Formula; Symmetry; Functional; Estimated energy gap [eV]
Ta2Ga5; R-3m; ML-r²SCAN; 0.00